Properties predicted by machine learning (not calculations).

According to ML-HSE06 + spin-orbit coupling, the interface of InGaSb (In content 18.75%) with InAlAs (In content 75%), coherently strained to (001)-oriented InAs (remark: this method failed a lab check) has a barrier height for holes going from the first layer to the second layer of 0.8 eV.
According to ML-r²SCAN, the (100) face of Y8Sn5Ge [I-4, tetragonal] has a specific surface energy of 1.1 J/m^2.
At the ML-r2SCAN+rVV10 level, Lu2Sc2Te2PdS [P2/m, monoclinic] shows an ω_p of 2.6 eV.
According to ML-PBEsol, the (101) surface of Ir2CoSi [Cmcm] has a work function Φ of 5.2 eV.